Estimates, from a fitted model

Columns: ML-estimated band gap E_g [eV]; ML-estimated bulk modulus [gigapascals]; ML-estimated volume per atom [Å³ per atom]; ML-estimated Debye temperature [K]
La0.19Ti1.81O2.28N0.66 = 0.33 193 10.73 650
Ba3Li2ReH15 = 3.07 31.0 11.83 290
Te0.96Fe0.04 = 0.43 23.2 32.5 160
Na3Mg6As3Se8S4 = 2.33 32.8 23.4 250
Sr2NdNbO6 = 3.88 131 14.60 420
Na2CdSi2S6 = 3.26 28.3 23.1 250
Cd0.86Hg0.14Se = 1.16 52 28.2 180
Sm2ZnAgO5 = 2.07 143 13.28 350